Estimated by a model fitted to DFT

A C atom occupying a W lattice site complexed with a C atom occupying a Se lattice site in 2H-tungsten diselenide was studied in surrogate DFT-HSE06, where its association energy for C_Se¹⁻ + C_W¹⁻ → (C_Se-C_W)²⁻ (energy released on pairing) equals 0.17 eV.
Ge migration by the interstitial mechanism in SiO2 (P3221) (α-quartz, charge -2) was studied in ML-DFT-HSE06, where its migration barrier equals 0.9 eV.